Machine-learning estimates, not calculations

We ran ML-predicted r2SCAN+rVV10 on cubic CsPbBr3(110) grown on cubic Li2AgSb(110) and found that its work of separation is 0.7 J/m². We ran ML-predicted r2SCAN+rVV10 on rhombohedral Sr2NBr(10-14) grown on antifluorite Na2Te(111) and found that its work of separation is 0.55 J/m². When P-3m1 CaMg2Sb2(0001) on R-3m Ge4As2Te7(0001) is calculated with ML-predicted r2SCAN+rVV10, the work of separation is 0.45 J/m². We ran ML-predicted r2SCAN+rVV10 on Fm-3m Ir(111) on P63/mmc RhTe(10-10) and found that its work of separation is 2.29 J/m². We ran ML-predicted r2SCAN+rVV10 on R-3m PtCoO2(01-12) on Cmcm SrSn(010) and found that its work of separation is 1.48 J/m². We ran ML-predicted r2SCAN+rVV10 on tetragonal CuGaS2(101) grown on tetragonal CuAlSe2(110) and found that its work of separation is 0.46 J/m². When cubic MgAg(100) grown on hexagonal AcCl3(10-10) is calculated with ML-predicted r2SCAN+rVV10 (remark: this method failed a lab check: work of separation), the work of separation is 0.28 J/m². We ran ML-predicted r2SCAN+rVV10 on P63/mcm Hf5Ge3(0001) on I4/mmm Ba2ZnN2(101) (remark: this method failed a lab check: work of separation) and found that its work of separation is 2.23 J/m².